Estimates from a network trained on simulations for possibly hypothetical materials:

LaScZnRhO6 [P21/c] by ML-HSE → high-frequency relative permittivity 5.95
TiTaO4 [P6/mmm], (10-12) surface by an ML model of the study of adsorption in HSE06+D4 (starting from r2SCAN+rVV10's structures) → sulfur adsorption energy E<sub>ads</sub> at the HSE06-D4 level -1.33 eV
MgO<sub>6</sub>V<sub>2</sub> [Pbcn, No. 60], F substituting for O (F<sub>O</sub>) by ML-HSE (remark: further charges may be stable) → (0/+) level relative to the valence band maximum 2.26 eV
Al<sub>4</sub>Au<sub>7</sub>Ga<sub>4</sub>LiS<sub>16</sub> [P1, No. 1], missing Au atom (VAu) by ML-DD-RSH-CAM (remark: further charges may be stable) → acceptor ionization energy (-/0) 0.28 eV
Zr [P6<sub>3</sub>/mmc, No. 194], lanthanum dissolved at low concentration by ML-r²SCAN → E<sub>sol</sub> relative to the pure solute element 0.73 eV
Br<sub>10</sub>K<sub>3</sub>LaRb<sub>2</sub>Sr [P2/c, No. 13] by ML-HSE → estimated band gap 5.58 eV
B<sub>8</sub>CoTi<sub>3</sub> [P6/mmm, No. 191] by ML-r2SCAN, quasi-harmonic to first order → α<sub>V</sub>/3 at room temperature (r2SCAN) 6.3 10⁻⁶/K
rock salt-type VN (001) with an Al (111) overlayer by ML-r2SCAN+rVV10 (remark: this method failed a lab check) → separation work 1.45 J m⁻²
AlAsCdO [R3m, No. 160], (11-20)-oriented surface by ML-r²SCAN → carbon adsorption energy calculated with the r²SCAN functional 3.88 eV
amorphous GaTeSe (atomic ratio Ga:Te:Se = 45:42:13) by ML-r2SCAN+rVV10 (remark: a learned potential made the glass) → E<sub>form</sub> -0.35 eV atom⁻¹
AlCaKTe<sub>3</sub> [Cmcm, No. 63] by ML-r2SCAN+rVV10 → shear modulus 11.3 GPa
CuPt<sub>4</sub>W<sub>5</sub> [P4/mmm, No. 123] by ML-r²SCAN → estimated band gap 0.00 eV
amorphous GeAsSbSe (atomic ratio Ge:As:Sb:Se = 5:15:37:43) by ML-r2SCAN with HSE06's shift (remark: a learned potential made the glass; this method failed a lab check) → estimated Tauc gap energy E<sub>T</sub> 0.90 eV
Zr4RhN2 [I4/mmm] by ML-r²SCAN → estimated band gap 0.00 eV
fcc Ag (111) deposited on orthorhombic Si<sub>2</sub>N<sub>2</sub>O (110) by ML-r2SCAN+rVV10 with HSE06 band edges (remark: this method failed a lab check) → Φ<sub>Bn</sub> 4.27 eV
Cl<sub>8</sub>H<sub>2</sub>MoTl [P-1, No. 2] by ML-r2SCAN+U+rVV10 → hole effective mass m<sub>p</sub>* 3.4 mₑ
Ba<sub>2</sub>O<sub>7</sub>Ta<sub>2</sub> [Fd-3m, No. 227] by ML-HSE → low-frequency dielectric constant 109
film of tetragonal SrCu<sub>2</sub>O<sub>2</sub> (100) on trigonal Ti<sub>2</sub>O (10-10) by ML-r2SCAN+rVV10 (remark: this method failed a lab check) → ideal work of separation (W<sub>sep</sub>) 3.50 J m⁻²
Cu<sub>4</sub>PtSi [C2/m, No. 12], (1 1 -1)-oriented surface by ML-r²SCAN → WF 4.62 eV
AlPt<sub>2</sub>Sb<sub>3</sub> [C222<sub>1</sub>, No. 20] by ML-r2SCAN+rVV10 → ΔE<sub>f</sub> -0.54 eV atom⁻¹
As<sub>2</sub>Na<sub>8</sub>Se [C2/m, No. 12] by ML-r²SCAN → ΔE<sub>f</sub> -0.71 eV atom⁻¹
amorphous La76Fe24 oxide by ML-r2SCAN+rVV10 (remark: a learned potential made the glass) → volumetric mass density 6.07 g/cm3
BaSrZn5 [Pnma] by ML-r²SCAN → bulk modulus B 40.7 GPa
AgCaMg [C2/m, No. 12] by ML-r²SCAN → plasma frequency 5.02 eV
K<sub>2</sub>Mn<sub>2</sub>O<sub>3</sub> [P2<sub>1</sub>/c, No. 14] by ML-r2SCAN+U+rVV10 → ΔE<sub>f</sub> -1.78 eV atom⁻¹
PtAl<sub>2</sub> contact on Ge (110) by ML-r2SCAN with HSE06 band edges (remark: this method failed a lab check) → Φ<sub>Bn</sub> 0.65 eV
Ca<sub>7</sub>Ga<sub>4</sub>Mg<sub>8</sub>Pt [I4/mcm, No. 140] by ML-r²SCAN → bulk modulus B 39.3 GPa
amorphous Ga49K33P18 oxide by ML-r2SCAN+rVV10 (remark: a learned potential made the glass) → volumetric mass density 3.50 g/cm3
Ce<sub>2</sub>S<sub>5</sub>Zr [Pnma, No. 62], Se substituting for S (SeS) by ML-r2SCAN with HSE06 band edges (remark: further charges may be stable) → (0/+) level relative to the valence band maximum 0.22 eV
TiRuAuZn [F-43m] by ML-r²SCAN → shear modulus 40.8 GPa
P-421c Pd4S(100) on F-43m GaP(110), fit 2 by ML-r2SCAN+rVV10 with HSE06 band edges (remark: this method failed a lab check) → Φ<sub>Bn</sub> 1.32 eV
CdLa<sub>2</sub>Rh<sub>2</sub> [P4/mbm, No. 127] by ML-r²SCAN → plasma frequency 3.25 eV